Machine-learning estimates, not calculations

Within surrogate r2SCAN+rVV10, P6/mmm YSi2(10-11) on Pm-3m AuZn(111) is found to have a work of separation per unit area of 1.93 J/m^2.
Within surrogate r2SCAN+rVV10, orthorhombic La3TaO7(100)/tetragonal Sr2ZnN2(001) is found to have a work of separation per unit area of 1.06 J/m^2.
YSi(010) covered by Ti(0001) was studied in surrogate r2SCAN+rVV10 (remark: this method has passed no lab check, and failed one on pairs that react), where its interface separation energy equals 2.46 J/m^2.
pyrochlore Bi2Ru2O7(110)/rhombohedral CdCN2(01-12) was studied in surrogate r2SCAN+rVV10 (remark: this method failed a lab check: work of separation), where its work of separation per unit area equals 1.31 J/m^2.